Predictions of a model fitted to DFT for known or invented materials (not first-principles results):

At the ML-r2SCAN level, Ba2GaIn in P2_1/m, monoclinic shows a maximum plasma frequency of 1.14 eV.